Values estimated by a neural network

[ML-r2SCAN] amorphous Ge28As4Se68 (remark: a learned potential made the glass): static dielectric constant ε_0 = 8.1
[ML-r²SCAN with HSE06 band edges] GaN(0001)/Nb3Ga interface (remark: this method failed a lab check): φ_Bn = 0.68 eV
[ML-RPBE] rhombohedral ZnZrC2 (space group R-3m), (10-14) slab: adsorption energy of atomic nitrogen at the GGA-RPBE level = -0.39 eV
[ML-HSE06] orthorhombic La3AsS6 (space group Cmc21), As_La (remark: further charges may be stable): ε(+/0) − E_v = 0.49 eV